# Learned estimates of DFT results for real and hypothetical materials (not first-principles results)

| crystal | symmetry | functional | intraband plasma frequency [eV] |
|---|---|---|---|
| Sr2MoO4 | #139 | ML-r2SCAN meta-GGA | 2.32 |